Estimates for ideal, clean interfaces

ML-predicted r2SCAN+rVV10 gives CoGa(110) (Pm$\bar{3}$m) on top of BeF$_2$(10$\bar{1}$0) (P3$_1$21) (remark: this method failed a lab check: work of separation) an ideal work of separation (W$_{sep}$) of 0.41 J/m². ML-predicted r2SCAN+rVV10 gives Fdd2 Au2O3(100) on Fm-3m KF(100) an ideal work of separation (W$_{sep}$) of 0.48 J/m². ML-predicted r2SCAN+rVV10 gives the La(001)–LaGaO$_3$(010) (orthorhombic perovskite structure) interface (remark: this method failed a lab check: a work of adhesion's change between two substrates) a separation work of 3.55 J/m². ML-predicted r2SCAN+rVV10 predicts that Hf(0001) (P6$_3$/mmc) on top of Nb$_3$B$_2$(111) (P4/mbm) has an ideal work of separation (W$_{sep}$) of 4.66 J/m². ML-predicted r2SCAN+rVV10 gives ErMg(111) (Pm$\bar{3}$m) on top of LuRh$_2$(111) (Fd$\bar{3}$m) an ideal work of separation (W$_{sep}$) of 4.24 J/m². ML-predicted r2SCAN+rVV10 predicts that P6/mmm SrAg5(10-10) on Pnma MgB4(001) (remark: this method failed a lab check: work of separation) has an ideal work of separation (W$_{sep}$) of 2.71 J/m². ML-predicted r2SCAN+rVV10 predicts that P6/mmm HfB2(11-20) on Fm-3m SrO(100) (remark: this method failed a lab check: work of separation) has an ideal work of separation (W$_{sep}$) of 1.94 J/m². ML-predicted r2SCAN+rVV10 predicts that Fd-3m YIr2(111) on Im-3m Mo(110) has an ideal work of separation (W$_{sep}$) of 4.15 J/m². ML-predicted r2SCAN+rVV10 predicts that Pm-3m BaNbO3(111) on Pnma LaInO3(110) (remark: this method failed a lab check: work of separation) has an ideal work of separation (W$_{sep}$) of 3.14 J/m². ML-predicted r2SCAN+rVV10 gives Nb$_2$GaC(0001) (P6$_3$/mmc) on top of ThRh$_3$(110) (Pm$\bar{3}$m) an ideal work of separation (W$_{sep}$) of 5.12 J/m². ML-predicted r2SCAN+rVV10 gives AgI(110) (F$\bar{4}$3m) on top of LaInO$_3$(100) (Pnma) an ideal work of separation (W$_{sep}$) of 0.5 J/m². ML-predicted r2SCAN+rVV10 predicts that the Ir(111)–CeO$_2$(110) (fluorite structure) interface (remark: this method failed a lab check: a work of adhesion's change between two substrates) has a separation work of 1.45 J/m². ML-predicted r2SCAN+rVV10 predicts that Hf$_2$Ge(211) (I4/mcm) on top of HoMg(100) (Pm$\bar{3}$m) has an ideal work of separation (W$_{sep}$) of 2.57 J/m². ML-predicted r2SCAN+rVV10 predicts that MoTe$_2$(001) (P2$_1$/m) on top of Ti$_2$Se(110) (Pnnm) has an ideal work of separation (W$_{sep}$) of 1.91 J/m². ML-predicted r2SCAN+rVV10 predicts that Fm-3m Rh(111) on P63/mmc Sr(10-10) has an ideal work of separation (W$_{sep}$) of 2.83 J/m². ML-predicted r2SCAN+rVV10 gives HfB$_2$(0001) (P6/mmm) on top of Ba$_3$Nb$_2$O$_8$(01$\bar{1}$2) (R$\bar{3}$m) (remark: this method failed a lab check: work of separation) an ideal work of separation (W$_{sep}$) of 1.5 J/m². ML-predicted r2SCAN+rVV10 gives W$_2$C(010) (Pbcn) on top of YGe(010) (Cmcm) an ideal work of separation (W$_{sep}$) of 3.31 J/m². ML-predicted r2SCAN+rVV10 gives WSi$_2$(110) (I4/mmm) on top of MgAg(100) (Pm$\bar{3}$m) an ideal work of separation (W$_{sep}$) of 2.4 J/m². ML-predicted r2SCAN+rVV10 gives the NiAl(110)–CeO$_2$(111) (fluorite structure) interface (remark: this method failed a lab check: a work of adhesion's change between two substrates) a separation work of 1.56 J/m². ML-predicted r2SCAN+rVV10 gives Cmce LaOS(110) on Pbam PbZrO3(011) an ideal work of separation (W$_{sep}$) of 1.35 J/m². ML-predicted r2SCAN+rVV10 predicts that RuB$_2$(001) (Pmmn) on top of Bi$_2$O$_3$(010) (P2$_1$/c) (remark: this method failed a lab check: work of separation) has an ideal work of separation (W$_{sep}$) of 1.15 J/m². ML-predicted r2SCAN+rVV10 gives P-6m2 WC(10-10) on R-3m RbSmSe2(10-14) (remark: this method failed a lab check: work of separation) an ideal work of separation (W$_{sep}$) of 0.9 J/m². ML-predicted r2SCAN+rVV10 gives Cu$_3$Sn(100) (Pmmn) on top of SrAg$_5$(11$\bar{2}$1) (P6/mmm) an ideal work of separation (W$_{sep}$) of 2.03 J/m². ML-predicted r2SCAN+rVV10 gives V(110) (Im$\bar{3}$m) on top of Cu$_3$VS$_4$(110) (P$\bar{4}$3m) (remark: this method failed a lab check: work of separation) an ideal work of separation (W$_{sep}$) of 3.26 J/m². ML-predicted r2SCAN+rVV10 gives F-43m BP(110) on R-3m SmSI(0001) an ideal work of separation (W$_{sep}$) of 0.17 J/m². ML-predicted r2SCAN+rVV10 predicts that Nb$_3$Sn(100) (Pm$\bar{3}$n) on top of CaTiO$_3$(010) (Pnma) (remark: this method failed a lab check: work of separation) has an ideal work of separation (W$_{sep}$) of 2.85 J/m². ML-predicted r2SCAN+rVV10 predicts that Pt$_2$Si$_3$(10$\bar{1}$0) (P6$_3$/mmc) on top of Sr$_3$As$_4$(110) (Fdd2) (remark: this method failed a lab check: work of separation) has an ideal work of separation (W$_{sep}$) of 1.19 J/m². ML-predicted r2SCAN+rVV10 gives Pm-3n W(110) on Fm-3m Au(110) an ideal work of separation (W$_{sep}$) of 4.13 J/m². ML-predicted r2SCAN+rVV10 predicts that WS$_2$(0001) (P6$_3$/mmc) on top of YScO$_3$(110) (Pnma) has an ideal work of separation (W$_{sep}$) of 0.35 J/m². ML-predicted r2SCAN+rVV10 predicts that SmRh(100) (Pm$\bar{3}$m) on top of TiSi$_2$(010) (Cmcm) has an ideal work of separation (W$_{sep}$) of 5.24 J/m². ML-predicted r2SCAN+rVV10 gives La$_2$O$_3$(0001) (P$\bar{3}$m1) on top of Pr$_2$O$_2$Se(0001) (P$\bar{3}$m1) an ideal work of separation (W$_{sep}$) of 2.26 J/m². ML-predicted r2SCAN+rVV10 gives R-3c Zr3O(11-23) on P63/mmc Co(10-10) an ideal work of separation (W$_{sep}$) of 4.2 J/m².